These calculated values have been blurred a little, so none is exact

HfSiO4 (I41/amd), B on Si's site next to Ti on Hf's site by approximate HSE06 (remark: the host may rearrange around B_Si–Ti_Hf(+2)) => fixed-charge binding energy for B_Si(+1) + Ti_Hf(+1) → B_Si–Ti_Hf(+2) -0.18 eV
Hf0.5Zr0.5O2 in hafnia's polar orthorhombic form, with Hf and Zr in alternate (001) planes, La_Hf substitutional defect with a single N atom replacing O as its nearest neighbour by approximate HSE06 => binding energy (Fermi level at mid-gap) -0.28 eV
WSe2 (P63/mmc), 0 state of the Ge interstitial, bulk 2H, unpaired electrons: 2 by approximate HSE06 (remark: r2SCAN's barrier changed by -0.14 eV from the smaller supercell to the larger, so it may not be converged in the cell's size; If the spin changes on the way, to 0 unpaired electrons, the barrier in r2SCAN could be as low as 0.63 eV; If the spin changes on the way, to 0 unpaired electrons, the barrier in HSE06 could be as low as 0.56 eV) => migration barrier (within the (0 0 1) plane) 0.65 eV
m-HfO2, Al_Hf-Cu_i complex by approximate HSE06 => thermodynamic 0/-2 level above the valence band 5.27 eV
InGaZnO4 (P2/m), single Sn atom replacing In immediately neighbouring substitutional Si on the Ga site, an ordered alloy by approximate HSE06 => binding energy evaluated at mid-gap -0.3 eV
diamond (C), Mg atom occupying a C site paired with a C_i interstitial by approximate HSE06 (remark: Mg_C–C_i(+2) has rearranged away from the named sites) => binding energy (positive if they attract) (Mg_C(+1) + C_i(+1) → Mg_C–C_i(+2)) 7.4 eV
α-Al2O3 (R-3c), C_Al-Mg_Al pair by approximate HSE06 (remark: C_Al–Mg_Al(-4) has rearranged away from the named sites; the host may rearrange around C_Al–Mg_Al(-4); C_Al–Mg_Al(-4) may not be converged; C_Al–Mg_Al(-5) has rearranged away from the named sites; the host may rearrange around C_Al–Mg_Al(-5); some electrons of C_Al–Mg_Al(-5) may be the host's own; C_Al–Mg_Al(-5) may not be converged) => thermodynamic -4/-5 level above the valence band 7.84 eV
zinc-blende GaAs (F-43m), Ga_As substitution paired with an extra, interstitial H atom by approximate HSE06 => ε(+1/0) measured down from the conduction band edge 0.96 eV
bixbyite In2O3, Ti_In-H_i pair by approximate HSE06 => binding energy (positive if they attract) (Ti_In(+1) + H_i(+1) → Ti_In–H_i(+2)) -0.14 eV
hexagonal La2O3 (P-3m1), substitutional C on the La sublattice by approximate HSE06 (remark: C_La(-5) may not be converged; C_La can rearrange into a lower defect; the host may rearrange around C_La(-5); the host may rearrange around C_La(-4)) => -4/-5 charge-state transition energy above the VBM 4.69 eV
wurtzite ZnO, extra, interstitial Zn atom beside Cu substituting for Zn by approximate HSE06 (remark: Cu_Zn–Zn_i(+2) has rearranged away from the named sites) => (+2/+1) level measured from the valence band maximum 0.77 eV
α-quartz SiO2, substitutional B on the Si sublattice next to N substituting for O by approximate HSE06 => energy gain upon B_Si(0) + N_O(0) → B_Si–N_O(0) 1.38 eV
Ga2O3 (C2/m), migration of interstitial Cl, β-phase, charge +1 by approximate r2SCAN => energy barrier for diffusion (excluding formation) (along [0 1 0]) 0.39 eV
w-AlN, one Be atom in place of a host Al atom and Mg substituting for Al side by side by approximate HSE06 => transition level for +1/0 relative to the VBM 0.06 eV
Si-I, Au at a Si site by approximate HSE06 => (+1/0) level measured from the valence band maximum -0.07 eV
rhombohedral LaAlO3, nearest-neighbour pair of the Si-on-Al substitution and a vacancy on the La sublattice by approximate HSE06 (remark: the host may rearrange around Si_Al–v_La(0)) => binding energy of the neutral pair 4.78 eV